Estimated by a model fitted to DFT

According to ML-r²SCAN+rVV10, the tetragonal Hf2Ge(101)/413 MAX phase AlTi4N3(0001) interface has a work of separation per unit area of 3.78 J/m².
At the ML-r²SCAN+rVV10 level, Fm-3m Cs2PbCl6(100) on Fm-3m CaTe(100) shows a work of separation per unit area of 0.15 J/m².
At the ML-r²SCAN+rVV10 level, the cubic CoSi2(111)/α-CaF2(111) interface (remark: this method failed a lab check: work of separation) shows a work of separation per unit area of 0.62 J/m².
According to ML-r²SCAN+rVV10, the tetragonal TiSb2(110)/cubic TiC(100) interface has a work of separation per unit area of 1.61 J/m².
At the ML-r²SCAN+rVV10 level, Pm-3m LuPd(100) on Cmcm NbB(010) shows a work of separation per unit area of 3.68 J/m².
According to ML-r²SCAN+rVV10, the B2 HoHg(100)/hexagonal Zr(0001) interface has a work of separation per unit area of 2.92 J/m².
At the ML-r²SCAN+rVV10 level, the orthorhombic Fe3Al2Si4(010)/cubic SnF3(110) interface (remark: this method failed a lab check: work of separation) shows a work of separation per unit area of 2.09 J/m².
According to ML-r²SCAN+rVV10, the tetragonal CuAl2(211)/hexagonal Tc(0001) interface has a work of separation per unit area of 4.12 J/m².
According to ML-r²SCAN+rVV10, the hexagonal PdTe(10-10)/tetragonal Cu2ZnGeSe4(001) interface (remark: this method failed a lab check: work of separation) has a work of separation per unit area of 0.5 J/m².
At the ML-r²SCAN+rVV10 level, Pm-3m TmAu(110) on Fm-3m Rb2SnCl6(110) (remark: this method failed a lab check: work of separation) shows a work of separation per unit area of 1.58 J/m².
At the ML-r²SCAN+rVV10 level, Fm-3m Pt(110) on Fm-3m Pd(111) shows a work of separation per unit area of 3.62 J/m².
According to ML-r²SCAN+rVV10, the tetragonal WSi2(001)/SiO2(110) (I-42d) interface (remark: this method failed a lab check: work of separation) has a work of separation per unit area of 2 J/m².
According to ML-r²SCAN+rVV10, Ba(110) on a ZrN(001) (rock salt type) substrate (remark: this method has passed no lab check, and failed one on pairs that react) has an interface separation energy of 0.98 J/m².
At the ML-r²SCAN+rVV10 level, the monoclinic Pt6Si5(001)/4H SiC(10-10) interface (remark: this method failed a lab check: work of separation) shows a work of separation per unit area of 3.29 J/m².
At the ML-r²SCAN+rVV10 level, the cubic Ir(100)/tetragonal TiSb2(112) interface shows a work of separation per unit area of 4.2 J/m².
According to ML-r²SCAN+rVV10, the α-Co2Si(101)/hexagonal ZrB2(11-20) interface has a work of separation per unit area of 4.99 J/m².
According to ML-r²SCAN+rVV10, the trigonal MgO2H2(0001)/orthorhombic Cu2ZnSiS4(010) interface has a work of separation per unit area of 0.23 J/m².
According to ML-r²SCAN+rVV10, Pm-3m TbHg(111) on Fd-3m YPt2(111) has a work of separation per unit area of 3.77 J/m².
At the ML-r²SCAN+rVV10 level, the ilmenite-type CaSnO3(01-12)/monoclinic V2Se9(110) interface shows a work of separation per unit area of 0.97 J/m².
According to ML-r²SCAN+rVV10, the orthorhombic CaZrO3(010)/tetragonal ZnGa2Se4(100) interface has a work of separation per unit area of 0.49 J/m².
At the ML-r²SCAN+rVV10 level, P63/mmc WB2(0001) on P-3m1 HfTe2(0001) shows a work of separation per unit area of 1.44 J/m².
According to ML-r²SCAN+rVV10, I41md NbP(101) on Cmmm BiTi8O7(010) has a work of separation per unit area of 2.11 J/m².
According to ML-r²SCAN+rVV10, the orthorhombic Mo2C(101)/rhombohedral RbLuS2(0001) interface (remark: this method failed a lab check: work of separation) has a work of separation per unit area of 0.45 J/m².
According to ML-r²SCAN+rVV10, the hexagonal Zr(10-11)/monoclinic MoO2(10-1) interface has a work of separation per unit area of 4.25 J/m².